Machine-learning estimates, not calculations

{"formula": "polar orthorhombic HfO2", "case": "Cu on the Hf sublattice as a nearest neighbour of substitutional W on the Hf site", "xc": "ML-HSE06", "remark": "shallow levels aren't counted", "(-6/-7) level measured from the valence band maximum [eV]": 5.65}